ML-r2SCAN+rVV10 gives the (100) surface of InGa3P4 (P-43m) (from the bulk band edges) a valence band maximum below the vacuum level of 5.1 eV.
ML-HSE06 hybrid DFT predicts that a (110)-oriented ZrGeF6 surface (Cmme) (from the bulk band edges) has a valence band maximum below the vacuum level of 8.6 eV.
ML-HSE06 hybrid DFT predicts that the (310) surface of Sr3Si4P6 (C2/m) (from the bulk band edges) has a valence band maximum below the vacuum level of 4.1 eV.
ML-HSE06 hybrid DFT gives the (10-1) surface of Rb2CrWF10 (P-1) (from the bulk band edges) a valence band maximum below the vacuum level of 5.7 eV.
ML-r2SCAN meta-GGA gives a (10-12)-oriented surface of BiScWO6 (bismuth scandium tungsten oxide) (P-31c) (from the bulk band edges) a valence band maximum below the vacuum level of 6.3 eV.
ML-r2SCAN meta-GGA gives a (110)-oriented AlZn2PN4 surface (Pmn21) (from the bulk band edges) a valence band maximum below the vacuum level of 5.5 eV.
ML-HSE06 hybrid DFT predicts that a (211)-oriented surface of SrSnO3 (strontium tin oxide) (Pm-3m) (from the bulk band edges) has a valence band maximum below the vacuum level of 7.3 eV.
ML-HSE06 hybrid DFT gives a (111)-oriented ZnBa2TeO6 surface (Fm-3m) (from the bulk band edges) a valence band maximum below the vacuum level of 5.7 eV.